Approximate values from a learned model for possibly hypothetical materials.

| formula | symmetry | case | theory | remark | ionization potential (IP) [eV] |
|---|---|---|---|---|---|
| CaCO3 (calcium carbonate) | R-3c | (10-14)-oriented surface | ML-r²SCAN | - | 6.20 |
| Mo2Al2GaSc3Se13(0001) slab | P312 | - | ML-r²SCAN+rVV10 | - | 5.67 |
| Sr4Ta6O19 | I23 | (111) surface | ML-r²SCAN+rVV10 | - | 6.45 |
| HfCe2Ca3P6(131) slab | C2/m | - | ML-r²SCAN | - | 4.24 |
| MoZnSi2N4H2(010) slab | Pc | - | ML-r²SCAN | - | 3.76 |
| Mn4Sb2As6Se15S5(011) slab | Cmcm | - | ML-r²SCAN+U | - | 5.44 |
| HfCu4Te4(100) slab | P-43m | - | ML-r²SCAN | - | 4.72 |
| AlMgLiSe3(100) slab | P21 | - | ML-r²SCAN | - | 6.38 |
| CsLiCrO4 | P312 | (0001) surface | ML-r²SCAN+U | - | 5.55 |
| Ag4GeO4 | P42/n | (121) surface | ML-r²SCAN | - | 5.94 |
| InNaBr4(211) slab | I-4 | - | ML-r²SCAN+rVV10 | - | 7.31 |
| CaInAlO4 | P4122 | (110) surface | ML-r²SCAN+rVV10 | - | 5.43 |
| KScMo2O8 | C2/c | (001) surface | ML-r²SCAN | - | 7.39 |
| Ga2SSe2(010) slab | Cc | - | ML-r²SCAN | - | 5.95 |
| Ag4Ca3I10(001) slab | P-1 | - | ML-r²SCAN | - | 6.57 |
| Nd2GeTe5O15(101) slab | Cc | - | ML-r²SCAN | 4f levels left out | 6.16 |
| Ni3Zr3As4(100) slab | I-43d | - | ML-r²SCAN | - | 4.33 |
| Ti2GeO6 | Pnnm | (120) surface | ML-r²SCAN | - | 7.91 |
| PdBa2O3(910) slab | C2/m | - | ML-r²SCAN | - | 2.97 |
| LiAlP4O12 | Pbcn | (100) surface | ML-r²SCAN | - | 8.14 |
| Ba2CuO3 | Immm | (011) surface | ML-r²SCAN+rVV10 | - | 2.21 |
| As2TeSeS(101) slab | P21/m | - | ML-r²SCAN+rVV10 | - | 5.30 |
| Pt2SnCaSr2F18(100) slab | P-1 | - | ML-r²SCAN+rVV10 | - | 8.33 |
| Mn2RaO5(101) slab | Pmmn | - | ML-r²SCAN+U | - | 4.69 |
| LiTlS | R-3m | (01-15) surface | ML-r²SCAN+rVV10 | - | 4.23 |
| MoScSr3O6(01-12) slab | R-3c | - | ML-r²SCAN | - | 2.31 |
| Zn3V2O8 (zinc orthovanadate) | P4332 | (110)-oriented surface | ML-r²SCAN | - | 7.81 |
| Au2ZnO4(131) slab | C2/m | - | ML-r²SCAN | - | 6.54 |
| HgZn3S4 | R3m | (11-20) surface | ML-r²SCAN | - | 6.08 |
| NaSe3(100) slab | P-421m | - | ML-r²SCAN | - | 5.55 |
| Al4KSe7(101) slab | P2 | - | ML-r²SCAN | - | 5.29 |
| TmBa26O26N(311) slab | Fm-3m | - | ML-r²SCAN | 4f levels left out | 2.01 |